Machine-learning estimates, not calculations

A Cl–Sc defect pair (Cl_i–Sc_C) in diamond (carbon) was studied in ML-predicted hybrid DFT (HSE06), where its E_bind for Sc_C^-1 + Cl_i^+1 -> (Sc_C-Cl_i)^0 (> 0 is attractive) equals 2.75 eV.
A Sn–Ca defect pair (SnSi–CaSi) in c-elemental silicon was studied in ML-estimated hybrid DFT (HSE06) (remark: shallow levels aren't counted), where its acceptor level (-1/0) above Ev equals 0.88 eV.
Within surrogate hybrid DFT (HSE06), a Zn–As defect pair (ZnSi–AsSi) in α-quartz silicon(IV) oxide is found to have an E_bind for As_Si^+1 + Zn_Si^-1 -> (As_Si-Zn_Si)^0 (> 0 is attractive) of 1.55 eV.
Within estimated hybrid DFT (HSE06), a Si–Se defect pair (SiZr–SeO) in monoclinic ordered Hf0.5Zr0.5O2 (No. 7) (an ordered alloy) is found to have an E_bind for Se_O^0 + Si_Zr^0 -> (Se_O-Si_Zr)^0 (> 0 is attractive) of 1.55 eV.
A vacancy of O next to interstitial F in monoclinic ZrO2 (P21/c) was studied in surrogate hybrid DFT (HSE06) (remark: shallow levels aren't counted), where its acceptor level (-1/0) above Ev equals 4.38 eV.
Within estimated hybrid DFT (HSE06), a Te–Lu defect pair (TeC–LuSi) in 4H-carborundum is found to have an E_bind for Lu_Si^-1 + Te_C^0 -> (Lu_Si-Te_C)^-1 (> 0 is attractive) of 0.56 eV.